Surrogate-model predictions

Compound; Theory; Work of separation [J/m²]
BaMoO3(100)/PdTe2(0001); estimated r²SCAN+rVV10; 1.03
TaB2(10-12)/NiSi(111); estimated r²SCAN+rVV10; 4.04